Machine-learning estimates, not calculations

## ordered Hf₀.₅Zr₀.₅O₂ (space group Pc, #7), Zr-site Y neighboring the O self-interstitial (Y_Zr–Oᵢ), ordered alloy
surrogate HSE06 results
remark: shallow levels aren't counted
transition level above valence band (+1/-1): 1.15 eV

## hexagonal La₂O₃, La-site Y neighboring a C interstitial defect (Y_La–Cᵢ)
ML-estimated HSE06 results
remark: shallow levels aren't counted
transition level above valence band (+4/+2): 2.92 eV

## hexagonal BN, Cu interstitial defect neighboring a F interstitial defect (Cuᵢ–Fᵢ)
estimated HSE06 results
remark: shallow levels aren't counted
transition level above valence band (+1/0): 1.69 eV

## AlAs, Al-site Si neighboring a Cu interstitial defect (Si_Al–Cuᵢ)
estimated HSE06 results
remark: shallow levels aren't counted
transition level above valence band (+2/0): 1.4 eV

## theta-Al₂O₃, Al-site B neighboring Al-site Ge (BAl–GeAl)
surrogate HSE06 results
remark: shallow levels aren't counted
transition level above valence band (+1/-1): 5 eV

## 4H-SiC, Si-site Ga neighboring C-site Nb (GaSi–NbC)
ML-estimated HSE06 results
remark: shallow levels aren't counted
transition level above valence band (+1/0): 0.98 eV

## GaN, vacant Ga site neighboring a Be interstitial defect (Va_Ga–Beᵢ)
surrogate HSE06 results
remark: shallow levels aren't counted
transition level above valence band (0/-1): 1.52 eV

## monoclinic ZrO2 (space group P21/c), interstitial C next to interstitial Li
ML-HSE06 results
remark: shallow levels aren't counted
transition level above valence band (+5/+2): 2.66 eV

## ferroelectric orthorhombic HfO₂, Hf-site Fe neighboring a Mn interstitial defect (Fe_Hf–Mnᵢ)
ML-estimated HSE06 results
remark: shallow levels aren't counted
transition level above valence band (-2/-3): 5.06 eV

## beta-Ga2O3 (space group C2/m), Ba on Ga's site next to interstitial H
ML-estimated HSE06 results
remark: shallow levels aren't counted
transition level above valence band (+2/+1): 0.69 eV

## bixbyite Sc₂O₃, Sc-site Ga neighboring a N interstitial defect (Ga_Sc–Nᵢ)
surrogate HSE06 results
remark: shallow levels aren't counted
transition level above valence band (+1/-1): 2.71 eV

## α-quartz SiO₂ (space group P3₂21, #154), C interstitial defect neighboring a Na interstitial defect (Cᵢ–Naᵢ)
surrogate HSE06 results
remark: shallow levels aren't counted
transition level above valence band (0/-1): 4.47 eV